Read every value below as a machine-learned estimate of what the stated method would give, not as a calculation or measurement. Some random noise has been added.

When substitutional Ge on the Si site where Mo3Ge (A15) meets Si(111) (remark: an idealized interface) is treated with ML-predicted r2SCAN, the segregation energy (best interface site versus semiconductor bulk, negative values favour pile-up) is 0.0 eV.
Turning to Be on Ga's site next to Ni on Ga's site in zinc-blende GaAs (F-43m), the ML-predicted HSE06 binding energy of the complex (neutral pair from neutral constituents, energy cost of separating the pair) amounts to 0.1 eV.
With exchange and correlation described by ML-predicted HSE06, the interstitial trapping energy (energy before capture minus energy after, neutral charge states throughout) for a dopant-vacancy complex of composition Sb2V in diamond cubic elemental silicon with an extra C atom between lattice sites attached is 4.10 eV.
For a vacancy of Ce next to Ba on Ce's site in ceria (CeO2) (Fm-3m), the binding energy (positive if they attract) (between neutral defects) at the ML-predicted HSE06 level of theory is -0.3 eV.
According to ML-predicted r2SCAN+rVV10, the separation energy per unit area (after relaxation, impurity kept on the side that minimizes the energy) for Sn(100) in contact with TaN(001) (rock salt type) across an interface containing 1.20 ML of H (remark: this method has passed no lab check, and failed one on pairs that react) equals 1.0 J/m^2.
Turning to the Al3Sc(111)/WSi-terminated W5Si3-type W5Si3(110) interface after the addition of P at an areal density of 11.2 nm^-2 (remark: this method has passed no lab check, and failed one on pairs that react), the ML-predicted r2SCAN+rVV10 relaxed interfacial work of separation amounts to 1.5 J/m^2.
ML-predicted r2SCAN | an interstitial vanadium atom at the buried interface of MnSi-covered SiGe(001) (remark: an idealized interface) | segregation energy per dopant atom | -2.6 eV
ML-predicted r2SCAN predicts the segregation energy per atom (most stable interface position minus a position inside the semiconductor) for the Ta5Si3/Si(111) interface with Be on the Si sublattice (remark: an idealized interface) to be about -2.6 eV.
With exchange and correlation described by ML-predicted r2SCAN, the interfacial work of separation (both surfaces relaxed, impurity retained by the one that binds it more strongly) for NiAl(110) on anti-CdI2-type Ta2C(01-12) with 13.3 Mg atoms per square nanometre where the two meet (remark: not checked against measurements) is 1.5 J/m^2.
The predicted defect-pair binding energy (all species neutral, positive for attraction) for the 1NN complex of S on the Se sublattice with the Li adatom in WSe2 monolayer, using ML-predicted HSE06, is about 0.8 eV.
